# Estimates from a network trained on simulations for real and hypothetical materials

- Tl (10-10)/VP (10-10): ML-r2SCAN+rVV10 (remark: this method failed a lab check) work per unit area to separate the interface into two free surfaces 1.14 J m⁻²
- fcc Co (100)/NbRuSb (110): ML-r2SCAN+rVV10 (remark: this method failed a lab check) work per unit area to separate the interface into two free surfaces 3.45 J m⁻²
- Ba3P14 (011)/CoPt (100): ML-r2SCAN+rVV10 (remark: this method failed a lab check) work per unit area to separate the interface into two free surfaces 2.27 J m⁻²
- LiZnN (110)/KCl (110), fit 2: ML-r2SCAN+rVV10 (remark: this method failed a lab check) work per unit area to separate the interface into two free surfaces 0.49 J m⁻²
- LaBr3 (10-10)/CdTe (110): ML-r2SCAN+rVV10 (remark: this method failed a lab check) work per unit area to separate the interface into two free surfaces 0.18 J m⁻²
- Er (0001)/B6As (10-11), fit 2: ML-r2SCAN+rVV10 (remark: this method failed a lab check) work per unit area to separate the interface into two free surfaces 3.97 J m⁻²
- Ba2PbO4 (110)/CaPdF6 (01-12): ML-r2SCAN+rVV10 (remark: this method failed a lab check) work per unit area to separate the interface into two free surfaces 0.91 J m⁻²
- Fm-3m SrCl2(111) on P42/mnm MgF2(110): ML-r2SCAN+rVV10 (remark: this method failed a lab check) work per unit area to separate the interface into two free surfaces 0.47 J m⁻²
- Al (111)/ZnAl2Se4 (100): ML-r2SCAN+rVV10 (remark: this method failed a lab check) work per unit area to separate the interface into two free surfaces 0.49 J m⁻²
- P21212 Pd7Se4(010) on P4/mmm FePt(001): ML-r2SCAN+rVV10 (remark: this method failed a lab check) work per unit area to separate the interface into two free surfaces 3.38 J m⁻²
- P-421m BaSe3(001) on Fm-3m SrF2(110): ML-r2SCAN+rVV10 (remark: this method failed a lab check) work per unit area to separate the interface into two free surfaces 0.22 J m⁻²
- TaC (100)/SrPd2 (100), fit 3: ML-r2SCAN+rVV10 (remark: this method failed a lab check) work per unit area to separate the interface into two free surfaces 2.04 J m⁻²
- P-3m1 MgCl2(0001) on Pnma SrHfO3(001): ML-r2SCAN+rVV10 (remark: this method failed a lab check) work per unit area to separate the interface into two free surfaces 0.27 J m⁻²
- monoclinic HfO2 (11-1)/BiFeO3 (11-20): ML-r2SCAN+rVV10 (remark: this method failed a lab check) work per unit area to separate the interface into two free surfaces 2.41 J m⁻²
- hexagonal GaN (0001)A/In6S7 (100): ML-r2SCAN+rVV10 (remark: this method failed a lab check) work per unit area to separate the interface into two free surfaces 1.84 J m⁻²
- LiGa (111)/InSbS3 (001): ML-r2SCAN+rVV10 (remark: this method failed a lab check) work per unit area to separate the interface into two free surfaces 0.70 J m⁻²
- hexagonal BN (0001)/Ca2SnO4 (010): ML-r2SCAN+rVV10 (remark: this method failed a lab check) work per unit area to separate the interface into two free surfaces 0.61 J m⁻²
- R-3m Ti5Al2C3(0001) on Fm-3m Cu(110): ML-r2SCAN+rVV10 (remark: this method failed a lab check) work per unit area to separate the interface into two free surfaces 4.01 J m⁻²
- TaS2 (0001)/Zn2PN3 (100): ML-r2SCAN+rVV10 (remark: this method failed a lab check) work per unit area to separate the interface into two free surfaces 0.59 J m⁻²
- I4/mmm In(101) on P63/mmc Lu(0001): ML-r2SCAN+rVV10 (remark: this method failed a lab check) work per unit area to separate the interface into two free surfaces 2.39 J m⁻²
- ZnO (11-20)/Ca3SnO (100): ML-r2SCAN+rVV10 (remark: this method failed a lab check) work per unit area to separate the interface into two free surfaces 1.57 J m⁻²
- TiSi2 (010) [Fddd]/Cu (100), fit 2: ML-r2SCAN+rVV10 (remark: this method failed a lab check) work per unit area to separate the interface into two free surfaces 3.13 J m⁻²
- P6/mmm VB2(10-11) on Fm-3m ZrO2(110): ML-r2SCAN+rVV10 (remark: this method failed a lab check) work per unit area to separate the interface into two free surfaces 1.52 J m⁻²
- Cmcm HfGe2(010) on F-43m NbRuSb(110): ML-r2SCAN+rVV10 (remark: this method failed a lab check) work per unit area to separate the interface into two free surfaces 2.79 J m⁻²
- Co2MnAl (110)/PdTe (10-10): ML-r2SCAN+rVV10 (remark: this method failed a lab check) work per unit area to separate the interface into two free surfaces 2.36 J m⁻²
- CaO2 (001)/BP (100): ML-r2SCAN+rVV10 (remark: this method failed a lab check) work per unit area to separate the interface into two free surfaces 3.27 J m⁻²
- NaCl (110)/AlP (110): ML-r2SCAN+rVV10 (remark: this method failed a lab check) work per unit area to separate the interface into two free surfaces 0.82 J m⁻²
- TaB2 (10-11)/SbI3 (0001): ML-r2SCAN+rVV10 (remark: this method failed a lab check) work per unit area to separate the interface into two free surfaces 0.44 J m⁻²
- TaRu (111)/tetragonal BaTiO3 (110): ML-r2SCAN+rVV10 (remark: this method failed a lab check) work per unit area to separate the interface into two free surfaces 2.50 J m⁻²
- PdGe (101)/PdSi (101), fit 3: ML-r2SCAN+rVV10 (remark: this method failed a lab check) work per unit area to separate the interface into two free surfaces 2.62 J m⁻²
- SrSb2O6 (10-11)/InP (110): ML-r2SCAN+rVV10 (remark: this method failed a lab check) work per unit area to separate the interface into two free surfaces 0.98 J m⁻²
- ZnGeO3 (0001)/AlSb (110): ML-r2SCAN+rVV10 (remark: this method failed a lab check) work per unit area to separate the interface into two free surfaces 0.86 J m⁻²